Machine-learning estimates, not calculations

{"compound": "monoclinic HfO2", "system": "Ta_Hf-Cu_i complex", "method": "surrogate HSE06", "binding energy for E_F pinned at mid-gap [eV]": -0.05}
{"compound": "CaF2", "space_group": "Fm-3m", "system": "Y on Ca's site next to a vacancy of Ca", "method": "ML-HSE06", "complex binding energy, Y_Ca(+1) + v_Ca(-2) → Y_Ca–v_Ca(-1) [eV]": 0.93}
{"compound": "beta-Ga2O3", "space_group": "C2/m", "system": "one S atom in place of a host O atom next to As at a site normally held by O", "method": "ML-HSE06", "binding energy (attraction positive) for As_O(+3) + S_O(+2) → As_O–S_O(+5) [eV]": -0.29}
{"compound": "β-Si3N4", "system": "extra Fe atom between lattice sites paired with the C-on-Si substitution at nearest-neighbour distance", "method": "surrogate HSE06", "reaction energy gain for C_Si(-1) + Fe_i(0) → C_Si–Fe_i(-1) [eV]": 2.7}
{"compound": "zinc-blende InP", "system": "complex of Zn substituting for In and substitutional As on the P site at nearest-neighbour separation", "method": "ML-HSE06", "energy lowering upon pairing, As_P(0) + Zn_In(-1) + h⁺ → As_P–Zn_In(0) [eV]": 0.22}
{"compound": "α-Al2O3", "system": "Cl on O's site next to I on O's site", "method": "ML-predicted HSE06", "binding energy (positive if they attract) (Cl_O(+1) + I_O(-1) → Cl_O–I_O(0)) [eV]": 1.2}
{"compound": "zincite (ZnO)", "system": "Sc substituting for Zn next to a K interstitial", "method": "ML-predicted HSE06", "charge-conserving binding energy for Sc_Zn(+1) + K_i(+1) → Sc_Zn–K_i(+2) [eV]": -0.44}
{"compound": "2H-MoS2", "space_group": "P63/mmc", "system": "Hf on Mo's site next to Mg on Mo's site", "method": "ML-predicted HSE06", "binding energy (positive if they attract) (Hf_Mo(-1) + Mg_Mo(-1) → Hf_Mo–Mg_Mo(-2)) [eV]": 0.46}